{"formula": "Sr10Zn2Fe3Mo5O30", "sg": "#2", "xc": "ML-r2SCAN+U shifted to the HSE06 gap", "refractive index n (λ = 589 nm)": 2.2}
{"formula": "Nd2YZnPS4O12", "sg": "#2", "xc": "ML-r2SCAN shifted to the HSE06 gap", "refractive index n (λ = 589 nm)": 1.9}